Approximate values from a learned model for materials that may not exist.

With ML-r2SCAN, we obtain for Mn at infinite dilution in face-centered cubic palladium an E_sol relative to the pure solute element of -1.64 eV.
With ML-r2SCAN+rVV10 with HSE06 band edges, we obtain for the NiTe2/1L-WSSe (Se side down) junction (remark: this method failed a lab check) an Ec − EF at the interface of 1.25 eV.
Calculations on Ag2O4OsZn (Pc) with ML-r2SCAN+rVV10 yield an εs of 12.9.
With ML-r2SCAN, averaged at 300 K, over all directions, we obtain for Hg2InNbO6 (R-3) a mean hole effective mass mh* of 2.20 m₀.
Calculations on aluminum tribromide (C2/m) with ML-r2SCAN yield an estimated energy gap of 4.49 eV.
Calculations on Mo3Pt23Si3Y3Zn12 (R3m) with ML-r2SCAN yield a modulus of elasticity in shear of 71 GPa.
With ML-r2SCAN, we obtain for Mg at infinite dilution in bcc molybdenum an E_sol relative to the pure solute element of 0.80 eV.
Calculations on a-Ge11Se59Te30 with ML-r2SCAN+rVV10 (remark: a learned potential made the glass) yield a material density of 4.76 g cm⁻³.